# Machine-learning estimates for possibly hypothetical materials

ordered In0.25Al0.75N (Cm, monoclinic), In vacancy migration, ion charge: 3, path: the easiest | ML-HSE06 on a learned potential's paths | migration barrier E_m: 1.24 eV